Estimates, from a fitted model

Each compound, then its ML-estimated lattice thermal conductivity [W/(m K)]
NdSb1.59Te0.41: 2.2
Ca0.98Fe3.95Sb12.08Ru0.05: 1.6
CuORuSe: 4.6
CsHfAs: 2.7
Mo6TbS8: 3.8
TaLiSe2: 6.7
Ru4BiLa4: 2.3
InGaSe3: 1.9
CeMg3P3: 3.9
ErAu0.9Na0.1Sn: 2.2
ScTe2Se: 3.0
Mn2LaP2 (space group P-3m1): 6.2
CsSe: 0.55
Bi2NI: 1.2
Bi6PdCo: 0.9
In2Pt0.4Ni0.6: 2.6
Eu0.54Co2.8Fe1.2Sb12: 2.2
Sr5In2As6 (space group Pbam): 1.3
RhBiZr: 9
GaBa3Sb3 (space group P21/c): 0.79
AgLuAs2: 2.5
In2Ca3P4 (space group C2/c): 2.1
BiCuTe2: 0.9
AlCa3Sb3: 1.4